Estimated by a model fitted to DFT

* alpha-aluminum oxide in No. 167, defect pair of a carbon substitutional on oxygen and a tellurium substitutional on oxygen (C_O–Te_O): ML-DFT-HSE06 (remark: shallow levels aren't counted) (-/2-) defect level below the bottom of the conduction band 2.86 eV
* silicon-I, defect pair of magnesium at a substitutional site and zinc at a substitutional site (Mg_Si–Zn_Si): estimated DFT-HSE06 (remark: shallow levels aren't counted) (-/2-) defect level below the bottom of the conduction band 0.3 eV